# Machine-learning estimates for materials that may not exist (not simulated directly)

Within ML-r2SCAN+rVV10, Zn3Te2S (space group Cc) (at 300 K) is found to have a four-phonon percentage of the total scattering rate of heat-carrying phonons of 14.